A fitted model's guesses for known or invented materials (not simulated directly).

With ML-HSE06, we obtain for the Os_{P} defect in AgP15 (space group P-1) (remark: further charges may be stable) an E(+/0) - E_VBM of 0.26 eV.
With ML-r2SCAN, we obtain for the (121) surface of Zn2SiTe4 (space group I-4) an ionization energy of 5.31 eV.
Calculations on NaAmC2O6 (space group C2/c) with ML-r2SCAN yield an electron effective mass m* of 19.5 m_0.
With ML-r2SCAN, we obtain for the (211) surface of Zr6InSb (space group Pm-3) an E_surf of 1.57 J/m^2.
Calculations on the Sb_{Sn} defect in SnMg2SiP4 (space group P-4) with an ML model of the study of a defect (r2SCAN, against HSE06's band edges) (remark: further charges may be stable) yield a defect formation enthalpy at mid-gap EF under the growth conditions most favourable to the defect of 0.98 eV.
With ML-r2SCAN+U, we obtain for Cs2BaV3Ag3F18 (space group Aem2) an estimated electronic band gap of 1.17 eV.
Calculations on Bi6V6NbZr2S18 (space group R32) with ML-r2SCAN yield a modulus of rigidity of 30.5 GPa.
With ML-r2SCAN and r2SCAN+rVV10, we obtain for C6N3S2F8 (space group P-1) an εs of 4.15.
With ML-r2SCAN, we obtain for MgSiNiPd (space group P4/mmm) an estimated electronic band gap of 0.00 eV.
Calculations on the V_{Al} (q = 0) defect in AlFe3N4 (space group P-4m2) (Al-rich regime) with ML-r2SCAN yield an E_f of 6.75 eV.
With ML-r2SCAN, we obtain for Zn3Ni4Nb (space group P4/mmm) a modulus of rigidity of 62 GPa.
Calculations on the Li_{Be} defect in kesterite SnBeCu2Se4 (in the growth regime where the defect forms most readily) with ML-r2SCAN with HSE06 band edges (remark: further charges may be stable) yield a formation energy with the Fermi level at midgap of 0.22 eV.
Calculations on Ga2PtIrBa (space group I4/mmm) with ML-r2SCAN yield a ħω_p of 4.21 eV.
With ML-r2SCAN+rVV10 with HSE06 band edges, we obtain for R-3c LaAlO3(01-12) on C2/m As2Te3(001) a VBO (LaAlO3 relative to As2Te3) of -2.06 eV.
With ML-r2SCAN, we obtain for C2Ge2NbN7(100) surface (space group P-421m) an ionization energy of 6.38 eV.
Calculations on a Pd(001)/C54-structured TiSi2(111) stack with ML-r2SCAN+rVV10 (remark: this method failed a lab check) yield a W_sep of 4.33 J/m^2.